Surrogate-model predictions for possibly hypothetical materials (not simulated directly).

[ML-r2SCAN meta-GGA] AlSBr [No. 59], neutral vacant Br site, μ_Br at the Br-rich limit: formation energy before geometry optimization = 3.64 eV
[ML-r2SCAN meta-GGA] Sc2Ga3Rh [No. 72]: net magnetization = 0.000 μB/atom